Formula; Space group; System; Functional; Result
Rb₃VO₃; P3̄, trigonal; 300 K; ML-r2SCAN+U; median heat-carrier MFP 8.7 nm
Li2NpPuSe4; P2/m; -; ML-r²SCAN; cell volume per atom 24.6 Å³/atom
HfTi₃V₃P₅; P2, monoclinic; -; ML-r²SCAN; real dielectric function ε1(633 nm) 0.1
Tl₂Li₃FeO₄; Pnnm, orthorhombic; -; ML-r2SCAN+U; widest phononic band gap 32 cm^-1